These calculated values have been blurred a little, so none is exact.

What does approximate hybrid DFT (HSE06) give for the migration barrier height along [0 0 1] of migration of the tungsten interstitial in corundum Al2O3 (2+ charge state, unpaired electrons: 2) (remark: 1 of the search's elastic bands or relaxations gave no result, which could hide a lower path)? about 3.74 eV.
The approximate hybrid DFT (HSE06) prediction for the E_m (3D) of migration of the bromine interstitial in zinc-blende BN (1+ charge state) is about 6.29 eV.
With the approximate DFT (r2SCAN) functional, the E_m (3D) for C migration by the interstitial mechanism in Y3Al5O12 (Ia-3d, garnet, charge +4) works out to 2.33 eV.
Next is Ni migration by the interstitial mechanism in LaAlO3 (R-3c, rhombohedral, charge +2) (remark: At the highest saddle the closed shell isn't the lowest electronic state; If the spin changes on the way, to 2 unpaired electrons, the barrier in r2SCAN could be as low as 2.36 eV; If the spin changes on the way, to 2 unpaired electrons, the barrier in HSE06 could be as low as 2.08 eV), where approximate DFT (r2SCAN) puts the migration barrier height along [1 2 -1] at about 3.28 eV.
For migration of the carbon interstitial in diamond-cubic Si (neutral charge state), the approximate DFT (r2SCAN) E_m (3D) is 0.70 eV.
The entry for migration of the palladium interstitial in wurtzite GaN (2+ charge state, unpaired electrons: 2) (remark: If the spin changes on the way, to 0 unpaired electrons, the barrier in r2SCAN could be as low as 0.41 eV; If the spin changes on the way, to 0 unpaired electrons, the barrier in HSE06 could be as low as 0.44 eV) records the approximate DFT (r2SCAN) barrier to migration along the (0 0 1) plane as about 0.74 eV.
The entry for migration of the bromine interstitial in wurtzite BeO (1+ charge state) records the approximate DFT (r2SCAN) barrier to migration along the (0 0 1) plane as 2.32 eV.
The value we adopt for the approximate DFT (r2SCAN) E_m (3D) of migration of the carbon interstitial in fluorite-type NiSi2 is 0.23 eV.
Going by approximate DFT (r2SCAN), the barrier to migration along the (1 0 0) plane for diffusion of the F_O-V_O complex in monoclinic HfO2 (1+ charge state) should be about 2.8 eV.
